Estimates, from a fitted model

Columns: ML-estimated electrical resistivity [μΩ·cm]; ML-estimated formation enthalpy [eV/atom]
NiPtN2 | 46 0.18
Co2HoP2 | 41 -1.01
Dy4IrRh | 100 -0.69
Y3B | 100 -0.28
AgTlEu | 61 -0.39
Ti2Sb0.25Te2As0.75 | 170 -0.85
CuTeF | 59 -0.91
PtSnNb [Pnma, #62] | 170 -0.50
Co2GaMg | 13 -0.19
VPt0.92Cd0.08Si | 330 -0.61
Ru0.85Fe0.15Sn2 | 75 -0.17
TaInTiC | 33 -0.63
Nd0.85Tb0.15 | 90 -0.05
CeIrSi4 | 110 -0.73
InFePO | 380 -1.02
RbNi2As2 | 65 -0.44
Ce2.82Bi0.18InO0.87 | 90 -1.46
MoCu4 | 41 0.14
LuMnP | 180 -1.08
Dy0.44Y10.56Ni4In9 [Cmmm, #65] | 56 -0.60
Cu9Mg3Ca2As7 | 90 -0.46
GdAl0.7Si1.3 | 70 -0.67
FeGe6 | 90 0.01
GaHf2N | 37 -1.20
ScAl6V6 [P6/mmm] | 65 -0.32
Cd2Eu | 42 -0.37
Rh4Ga13Ca3 | 51 -0.61
Ni2PSe2 | 72 -0.39
Eu0.97Co0.03Se2 | 310 -1.64
Te4Pd3 | 43 -0.37
CrDySb3 | 100 -0.55
Ni2Fe0.6Co0.4Ge | 58 -0.26